ML-r2SCAN with HSE06 band edges predicts that a Mn-for-Li substitution in Li4UO5 (I4/m) (under the most favorable growth conditions for the defect) (remark: further charges may be stable) has a defect formation energy E^f for a mid-gap Fermi level of -0.27 eV.